Surrogate-model predictions

| Formula | Space group | System | Functional | Remark | Result |
|---|---|---|---|---|---|
| Ge | Fd-3m | Au migration by the interstitial mechanism, diamond-cubic, charge -1 | ML-estimated r2SCAN | - | migration barrier 0.46 eV |
| wurtzite AlN | P63mc | Fe(Al)–Li(Al) pair | ML-estimated HSE06 | - | binding energy Eb for Fe(Al)⁰ + Li(Al)⁰ -> (Fe(Al)–Li(Al))⁰ (energy cost of separating the pair) 0.4 eV |
| HfO2 | P21/c | W migration by the interstitial mechanism, monoclinic, charge +6 | ML-HSE06 | - | migration barrier 2.56 eV |
| cubic Y2O3 | Ia-3 | Al(Y)–Fe(i) pair | surrogate HSE06 | - | binding energy Eb for Fermi level at the conduction band minimum (energy cost of separating the pair) 0.7 eV |
| zinc-blende GaP | - | Se(P)–Cl(i) pair | surrogate HSE06 | - | binding energy Eb for Se(P)⁺¹ + Cl(i)⁻¹ -> (Se(P)–Cl(i))⁰ (energy cost of separating the pair) 0.58 eV |
| α-quartz SiO2 | P3221 | N(i)–N(i) pair | ML-HSE06 | shallow levels aren't counted | E(-2/0) - E_VBM 5.56 eV |
| zinc-blende ZnTe | F-43m | vacancy-mediated Ti diffusion on the Zn sublattice, triply negative | ML-r2SCAN | - | migration barrier 1.36 eV |
| β-Ga2O3 | - | C(Ga)–Fe(i) pair | surrogate HSE06 | - | binding energy Eb for neutral pair from neutral constituents (energy cost of separating the pair) 1.1 eV |
| corundum Al2O3 | R-3c | interstitial As (As(i)) diffusion, triply positive | ML-predicted r2SCAN | - | migration barrier 3 eV |
| B4 ZnO | - | Re(Zn)–S(O) pair | ML-predicted HSE06 | - | binding energy Eb for Re(Zn)⁺² + S(O)⁰ -> (Re(Zn)–S(O))⁺² (energy cost of separating the pair) 0.01 eV |
| 3C-SiC | F-43m | B(Si)–Ge(Si) pair | ML-estimated HSE06 | - | binding energy Eb for B(Si)⁻¹ + Ge(Si)⁰ -> (B(Si)–Ge(Si))⁻¹ (energy cost of separating the pair) 0 eV |
| zinc-blende GaAs | F-43m | Lu on Ga's site next to N on As's site | estimated HSE06 | - | binding energy Eb for Lu(Ga)⁰ + N(As)⁰ -> (Lu(Ga)–N(As))⁰ (energy cost of separating the pair) 0.62 eV |
| tetragonal GeO2 | - | Se(O)–W(Ge) pair | ML-HSE06 | - | binding energy Eb for Se(O)⁺² + W(Ge)⁺² -> (Se(O)–W(Ge))⁺⁴ (energy cost of separating the pair) -1.07 eV |
| rutile TiO2 | P42/mnm | interstitial Fe (Fe(i)) diffusion, triply positive | ML-predicted r2SCAN | - | migration barrier 1.05 eV |
| fcc Pt | Fm-3m | vacancy-mediated Ag diffusion on the Pt sublattice | ML-r2SCAN | - | migration barrier 1.47 eV |
| tetragonal SnO | P4/nmm | interstitial La (La(i)) diffusion, triply positive | ML-estimated HSE06 | - | migration barrier 1.13 eV |
| rhombohedral LaAlO3 | R-3c | interstitial Ga (Ga(i)) diffusion, triply positive | estimated r2SCAN | - | migration barrier 1.11 eV |
| HfSiO4 | I41/amd | K(Hf)–Sn(Hf) pair | ML-predicted HSE06 | shallow levels aren't counted | E(-2/-1) - E_VBM 1.89 eV |
| tungstenite (WS2) | P63/mmc | Ti(W)–Zn(W) pair | surrogate HSE06 | - | binding energy Eb for Ti(W)⁻¹ + Zn(W)⁻¹ -> (Ti(W)–Zn(W))⁻² (energy cost of separating the pair) 0.09 eV |
| tetragonal SrTiO3 | I4/mcm | Mg on Ti's site next to interstitial Li | ML-estimated HSE06 | - | binding energy Eb for neutral pair from neutral constituents (energy cost of separating the pair) 2.51 eV |
| CuAu-I ordered InGaAs2 | P-4m2 | V(Ga)–Co(i) pair, ordered arrangement of the alloy atoms | ML-estimated HSE06 | shallow levels aren't counted | E(-1/0) - E_VBM 0.15 eV |
| Cu2O | Pn-3m | Ba(Cu)–C(O) pair | surrogate HSE06 | shallow levels aren't counted | E(-1/0) - E_VBM 1.22 eV |
| diamond cubic Si | Fd-3m | Pd on Si's site next to interstitial Cr | ML-HSE06 | - | binding energy Eb for Fermi level at the valence band maximum (energy cost of separating the pair) 0.45 eV |
| fluorite CaF2 | - | Li(i)–Ni(i) pair | estimated HSE06 | - | binding energy Eb for Li(i)⁰ + Ni(i)⁻¹ -> (Li(i)–Ni(i))⁻¹ (energy cost of separating the pair) 0.59 eV |
| MoS2 | P63/mmc | Sb migration by the interstitial mechanism, bulk 2H, charge +3 | ML-predicted r2SCAN | - | migration barrier 1.4 eV |
| h-BN | - | Cd(B)–Hf(B) pair | ML-HSE06 | - | binding energy Eb for Cd(B)⁻¹ + Hf(B)⁰ -> (Cd(B)–Hf(B))⁻¹ (energy cost of separating the pair) 0.69 eV |
| zinc-blende CdTe | F-43m | interstitial Si (Si(i)) diffusion, net charge +4 | ML-estimated r2SCAN | - | migration barrier 1.32 eV |
| BeO | P63mc | Nb migration by the vacancy mechanism, wurtzite, on Be's site, paired with a vacancy of Be, charge +1 | ML-r2SCAN | - | migration barrier 2.69 eV |
| cubic In2O3 | - | As(O)–As(O) pair | ML-estimated HSE06 | - | binding energy Eb for As(O)⁺¹ + As(O)⁺³ -> (As(O)–As(O))⁺⁴ (energy cost of separating the pair) 2.11 eV |
| monoclinic ZrO2 | P21/c | Ti(Zr)–N(i) pair | ML-HSE06 | shallow levels aren't counted | E(+1/+2) - E_VBM 1.97 eV |
| zircon (ZrSiO4) | - | F(O)–Ga(Si) pair | ML-HSE06 | - | binding energy Eb for F(O)⁺¹ + Ga(Si)⁰ -> (F(O)–Ga(Si))⁺¹ (energy cost of separating the pair) 0.57 eV |
| wurtzite GaN | P63mc | Cu(Ga)–Na(Ga) pair | surrogate HSE06 | - | binding energy Eb for Fermi level at the conduction band minimum (energy cost of separating the pair) -1.72 eV |